Estimates, from a fitted model

compound | ML-estimated Young's modulus E [GPa]
KRb2FeSb2 23
Sr8Y10B12O41 120
TiZn0.26Si1.74 250
Mn2FeAu2 110
Co0.45Ir0.55 370
TiNb4SN4 320
HfNbTaTiZrN5 420
Zr0.12Zn0.88 150